Rough figures, taken from calculations and perturbed at random.

Modelling H_i-v_Si in zircon-type hafnium silicate with approximate DFT-r2SCAN, one finds that the metastable (−2/−3) charge transition level above the VBM is about 2.0 eV.
The predicted metastable (+3/+2) charge transition level above the VBM for H_i-C_O in monoclinic hafnium oxide, using approximate DFT-HSE06, is about 2.28 eV.
Approximate DFT-HSE06 puts the metastable (−6/−7) charge transition level above the VBM for Ta_Hf-C_O in polar orthorhombic hafnium oxide (Pca21, No. 29) (remark: some electrons of C_O–Ta_Hf(-7) may be the host's own; C_O–Ta_Hf(-7) may not be converged) at about 5.39 eV.
Our approximate DFT-r2SCAN estimate of the metastable (+2/+1) charge transition level above the VBM for P_Si-P_Si in zircon-type hafnium silicate is 5.97 eV.
For v_O-S_O in monoclinic gallium oxide, the metastable (+3/+2) charge transition level above the VBM expected from approximate DFT-r2SCAN is about -0.6 eV.
Q: What is the approximate DFT-HSE06 metastable (0/−1) charge transition level above the VBM for Y_Zr-N_O in baddeleyite (zirconia)? A: about 2.2 eV.
Note that the approximate DFT-HSE06 metastable (+5/+4) charge transition level above the VBM for v_Mg-N_O in MgO (magnesium oxide) (remark: N_O–v_Mg(+5) may not be converged; N_O–v_Mg can rearrange into a lower defect) is about 0.59 eV.
With the approximate DFT-r2SCAN functional, the metastable (0/−1) charge transition level above the VBM for v_Zn-Sn_In in InGaZnO4 (IGZO) (P2/m, No. 10, ordered mixed crystal) (remark: Sn_In–v_Zn can rearrange into a lower defect) works out to 0.33 eV.
Evaluating the metastable (−1/−2) charge transition level above the VBM for Si_Y-Ca_Y in cubic yttrium oxide (Ia-3, No. 206) with approximate DFT-HSE06 gives about 4.81 eV.
Checked the approximate DFT-HSE06 metastable (+2/+1) charge transition level above the VBM for N_O-Ge_La in hexagonal lanthanum oxide and got about 3.16 eV.
As for Si_La-Ge_La in A-lanthanum oxide, the metastable (+2/+1) charge transition level above the VBM with approximate DFT-r2SCAN comes out at about 2.4 eV.
Checked the approximate PBE0 metastable (+1/0) charge transition level above the VBM for Si_Zr-F_O in monoclinic zirconia (P21/c, No. 14) and got 4.87 eV.
Our approximate DFT-HSE06 estimate of the metastable (0/−1) charge transition level above the VBM for v_Zn-Si_Ga in InGaZnO4 (IGZO) (P2/m, No. 10, ordered mixed crystal) is 1.11 eV.
Modelling v_Zn-v_Zn in ZnTe (zinc telluride) (remark: the host may rearrange around v_Zn–v_Zn(0); v_Zn–v_Zn can rearrange into a lower defect) with approximate DFT-HSE06, one finds that the metastable (0/−1) charge transition level above the VBM is -0.07 eV.
